Machine-learning estimates, not calculations

## diamond-cubic Ge (Fd-3m), Cu_i-O_i associate
ML-estimated HSE06 results
pairing energy for Fermi level at the conduction band minimum (positive means attraction): 0.25 eV

## cubic In2O3, P_O-O_i associate
estimated HSE06 results
pairing energy for Fermi level at the host's own trapped hole's level (positive means attraction): 0.56 eV

## 2H-MoS2 (P63/mmc), Ga on Mo's site next to interstitial H
ML-predicted HSE06 results
pairing energy for (Ga_Mo–H_i)′ from Ga_Mo′′ + H_i• (positive means attraction): 1.37 eV

## wurtzite AlN (P63mc), Mg at the Al position neighboring a vanadium interstitial
estimated HSE06 results
pairing energy for (Mg_Al–vanadium_i)′ from Mg_Al′ + vanadium_i× (positive means attraction): 0.36 eV

## monoclinic HfO2, P_Hf-O_i associate
ML-estimated HSE06 results
pairing energy for (P_Hf–O_i)•• from P_Hf• + O_i• (positive means attraction): 0.5 eV

## B1 MgO, Sr_Mg-Ti_Mg associate
ML-estimated HSE06 results
pairing energy for neutral defects (positive means attraction): 0.13 eV

## beta-Si3N4, Sc_Si-Sc_Si associate
ML-estimated HSE06 results
pairing energy for (Sc_Si–Sc_Si)′ from Sc_Si′ + Sc_Si× (positive means attraction): 0.18 eV

## zinc-blende CdTe, La_Cd-Sc_Cd associate
surrogate HSE06 results
pairing energy for neutral defects (positive means attraction): -0.19 eV

## InGaZnO4 (P2/m), Sn on Ga's site next to interstitial Fe, an ordered alloy
ML-HSE06 results
pairing energy for neutral defects (positive means attraction): 0.1 eV

## cubic Y2O3, Ti_Y-O_i associate
ML-HSE06 results
pairing energy for (Ti_Y–O_i)′′ from Ti_Y× + O_i′′ (positive means attraction): 0.36 eV

## α-GaN, In_Ga-V_Ga associate
ML-predicted HSE06 results
pairing energy for neutral defects (positive means attraction): 0.11 eV

## diamond cubic Si (Fd-3m), V_Si-Co_i associate
surrogate HSE06 results
pairing energy for (V_Si–Co_i)• from V_Si× + Co_i• (positive means attraction): 1.15 eV

## zinc-blende InP (F-43m), Zn_In-Li_i associate
ML-estimated HSE06 results
pairing energy for neutral defects (positive means attraction): 1.79 eV

## rhombohedral LaAlO3 (R-3c), Cu_La-Y_La associate
estimated HSE06 results
pairing energy for (Cu_La–Y_La)′ from Cu_La′ + Y_La× (positive means attraction): 0.09 eV

## baddeleyite (ZrO2), In_Zr-W_Zr associate
ML-HSE06 results
pairing energy for Fermi level in the middle of the gap (positive means attraction): 0.6 eV

## ZnTe (F-43m), Al_Zn-Be_Zn associate
ML-predicted HSE06 results
pairing energy for (Al_Zn–Be_Zn)• from Al_Zn• + Be_Zn× (positive means attraction): 0.07 eV

## 4H-SiC, Se_Si-V_Si associate
surrogate HSE06 results
pairing energy for (Se_Si–V_Si)′′ from Se_Si× + V_Si′′ (positive means attraction): 2.43 eV

## 2H-WS2, F_S-S_i associate
estimated HSE06 results
pairing energy for (F_S–S_i)• from F_S• + S_i× (positive means attraction): 0.65 eV

## beta-Ga2O3 (C2/m), In_Ga-Mo_Ga associate
estimated HSE06 results
pairing energy for (In_Ga–Mo_Ga)•• from In_Ga× + Mo_Ga•• (positive means attraction): -0.03 eV

## α-Al2O3, Be_Al-O_i associate
ML-HSE06 results
pairing energy for neutral defects (positive means attraction): 1.6 eV

## zircon-type ZrSiO4, Ca_Zr-Cl_O associate
estimated HSE06 results
pairing energy for Fermi level in the middle of the gap (positive means attraction): 1.21 eV

## alpha-quartz SiO2 (P3221), Li on Si's site next to interstitial Na
ML-estimated HSE06 results
pairing energy for Fermi level at the conduction band minimum (positive means attraction): 1.52 eV

## alpha-quartz GeO2 (P3121), Zr_Ge-V_Ge associate
ML-estimated HSE06 results
pairing energy for neutral defects (positive means attraction): 1.72 eV

## ceria (CeO2) (Fm-3m), C_i-Na_i associate
ML-predicted HSE06 results
pairing energy for neutral defects (positive means attraction): 1.07 eV

## wurtzite ZnO (P63mc), Ta_Zn-Li_i associate
ML-predicted HSE06 results
pairing energy for (Ta_Zn–Li_i)•• from Ta_Zn• + Li_i• (positive means attraction): -0.5 eV

## rutile SnO2 (P42/mnm), Be_Sn-V_Sn associate
ML-HSE06 results
pairing energy for Fermi level at the conduction band minimum (positive means attraction): -1.2 eV

## cubic Sc2O3 (Ia-3), Hf on Sc's site next to interstitial F
surrogate HSE06 results
pairing energy for (Hf_Sc–F_i)′ from Hf_Sc× + F_i′ (positive means attraction): 0.29 eV

## cubic diamond (C), Na_C-Ti_C associate
ML-estimated HSE06 results
pairing energy for Fermi level at the valence band maximum (positive means attraction): 4.77 eV

## CuAu-I ordered InGaAs2 (P-4m2), Mo on Ga's site next to Te on As's site, an ordered alloy
ML-estimated HSE06 results
pairing energy for Fermi level in the middle of the gap (positive means attraction): -0.04 eV

## hexagonal La2O3 (P-3m1), C on O's site next to interstitial O
surrogate HSE06 results
pairing energy for (C_O–O_i)•• from C_O•••• + O_i′′ (positive means attraction): 3.27 eV

## 2H-WSe2, Cd_W-Cd_W associate
estimated HSE06 results
pairing energy for (Cd_W–Cd_W)′′ from Cd_W′ + Cd_W′ (positive means attraction): 0.45 eV

## zinc-blende SiGe (F-43m), Al on Si's site next to Ga on Si's site, an ordered alloy
ML-estimated HSE06 results
pairing energy for (Al_Si–Ga_Si)′′ from Al_Si′ + Ga_Si′ (positive means attraction): -0.31 eV